Estimated by a model fitted to DFT

Formula & Space group & Case & Method & Remark & Result \\
\hline
rutile SnO2 & - & Se-on-O substitution immediately neighbouring a single Mg atom replacing Sn & ML-estimated HSE06 & - & binding energy associated with Mg_Sn(-1) + Se_O(0) → Mg_Sn–Se_O(-1) 1.43 eV \\
m-HfO2 & - & interstitial Na atom adjacent to one N atom in an interstitial position & ML-predicted HSE06 & - & binding energy evaluated at mid-gap 0.59 eV \\
wurtzite GaN & P63mc & S on N's site next to Ti on Ga's site & ML-estimated HSE06 & - & Fermi-level-dependent binding energy at the valence band's top -0.55 eV \\
bixbyite In2O3 & Ia-3 & As at a site normally held by O with the In monovacancy as its nearest neighbour & estimated HSE06 & shallow levels aren't counted & +1/0 thermodynamic level below the CBM 0.27 eV \\
4H-SiC & - & 1NN complex of the Al_Si substitutional defect with Ag substituting for C & ML-predicted HSE06 & - & neutral complex dissociation energy 1.95 eV \\
rutile GeO2 & - & La on the Ge site paired with Nb on the Ge site & ML-HSE06 & shallow levels aren't counted & ε(+1/0) − E_V 0.57 eV \\
Hf0.5Zr0.5O2 in hafnia's polar orthorhombic form, with Hf and Zr in alternate (001) planes & - & Ca on Hf's site next to Zn on Zr's site & surrogate HSE06 & shallow levels aren't counted & 0/-1 level relative to the VBM 1.13 eV \\
Y3Al5O12 & Ia-3d & Zr migration by the interstitial mechanism, garnet, charge +4 & ML-r2SCAN & - & diffusion barrier 1.73 eV \\
fluorite CeO2 & - & single Ce vacancy in the first coordination shell of Sc occupying one Ce site & ML-estimated HSE06 & - & binding energy of the pair in charge state 0 0.76 eV \\
α-Al2O3 & - & Ga-on-O substitution and the Cl_i defect side by side & surrogate HSE06 & - & defect-pair binding energy for Ga_O(-1) + Cl_i(0) → Ga_O–Cl_i(-1) 1.45 eV \\
rock-salt MgO & - & Na at a Mg site next to Sr at a Mg site & surrogate HSE06 & shallow levels aren't counted & transition level above valence band (+1/0) 0.36 eV \\
silicon & - & complex of an As_Si substitution and a manganese interstitial & ML-estimated HSE06 & - & neutral-state association energy 0.36 eV \\
wurtzite AlN & - & nearest-neighbour configuration of substitutional Fe on the Al site and a single K interstitial & ML-HSE06 & - & reaction energy gain for Fe_Al(-1) + K_i(+1) → Fe_Al–K_i(0) 1.03 eV \\
zinc-blende GaP & - & mobile interstitial Au in the +1 charge state & ML-estimated r2SCAN & - & rate-limiting migration barrier 0.52 eV \\
YOF & R-3m & Sb in interstitial configuration in charge state -1, rhombohedral & ML-estimated r2SCAN & - & hopping barrier for long-range diffusion 1.17 eV \\
CuAu-I ordered InGaAs2 & P-4m2 & Y in place of one In atom next to interstitial O, an ordered alloy & ML-estimated HSE06 & - & binding energy in the neutral charge state 0.34 eV \\
anatase TiO2 & - & P_O-K_i complex & ML-estimated HSE06 & - & binding energy in the neutral charge state 1.45 eV \\
diamond-cubic Ge & Fd-3m & complex of sulfur at a germanium site and tellurium in place of one germanium atom & ML-HSE06 & - & binding energy of the pair in charge state 0 1.67 eV \\
zinc-blende AlAs & - & complex of an empty Al lattice site and N at an interstitial site at nearest-neighbour separation & surrogate HSE06 & shallow levels aren't counted & transition level above valence band (-2/-3) 2.04 eV \\
zinc-blende InP & F-43m & gallium in place of one phosphorus atom next to substitutional indium on the phosphorus sublattice & ML-HSE06 & shallow levels aren't counted & transition level above valence band (+2/+1) 0.45 eV \\
orthorhombic Si2N2O & - & first-neighbour pair formed by interstitial Na and N occupying one O site & estimated HSE06 & - & E_B (neutral) 4.88 eV \\
wurtzite ZnO & - & Nb on Zn's site next to interstitial Zn & ML-HSE06 & - & energy released by the reaction Nb_Zn(+1) + Zn_i(+2) → Nb_Zn–Zn_i(+3) -0.7 eV \\
bixbyite Y2O3 & - & nearest-neighbor pair of a Sc atom occupying an Y site and substitutional Mo on the Y sublattice & ML-estimated HSE06 & shallow levels aren't counted & distance of the +3/+2 level below the conduction band 3.79 eV \\
SiGe & F-43m & vanadium hopping between interstitial positions, ordered zinc-blende, charge state +2 & ML-r2SCAN meta-GGA & - & migration barrier 1.45 eV \\